Crystal & Symmetry & Case & Functional & Remark & Result \\
\hline
K$_2$Sr$_2$PSb & P4mm, no. 99 & - & ML-r2SCAN shifted to the HSE06 gap + spin-orbit coupling & - & ordinary-ray index of refraction at a wavelength of 589 nm 3.03 \\
V$_6$Sn$_2$C & P-62m, no. 189 & - & ML-r²SCAN & - & stiffness coefficient c$_{12}$ 79 GPa \\
YZrAg$_6$ & C2/m, no. 12 & - & ML-r²SCAN & - & hyperbolic window width 0.000 eV \\
BaZnO2 & Pnma & neutral Ba vacancy, Ba-rich & ML-r²SCAN & - & net moment change 0.28 Bohr magnetons \\
SrGe$_2$O$_5$ & C2/c, no. 15 & - & ML-r²SCAN & - & CB1–CB2 separation 2.48 eV \\
La6CoRh & R-3 & - & ML-r²SCAN & probably metallic, and in good metals electrons carry most of the heat & theoretical minimum κ$_L$ 0.294 W/m-K \\
Sr$_2$RhPd$_3$Al$_4$ & P-4m2, no. 115 & - & ML-r²SCAN & - & unscreened Drude plasma energy 4.47 eV \\
Cu$_2$ZnSiTe$_4$ & Pmn2$_1$, no. 31 & - & ML-r²SCAN & - & Debye temperature Θ$_D$ based on the mean phonon frequency ⟨ω⟩ 281 K \\
NiWF$_6$ & Cc, no. 9 & for T = 300 K & ML-r2SCAN+U & - & lattice contribution to the thermal diffusivity 1.47 mm²/s \\
MgUF6 & Fm-3m & - & ML-r²SCAN & - & F$_{vib}$(200 K) 25.7 meV/atom \\
La$_2$FeAl$_6$ & Fm-3m, no. 225 & - & ML-r²SCAN & - & imaginary part of the interband dielectric function at 1.5 eV 25.5 \\
Ti$_7$Bi$_4$ & P6$_3$/mmc, no. 194 & - & ML-r²SCAN & - & E$_{coh}$ per atom 3.97 eV/atom \\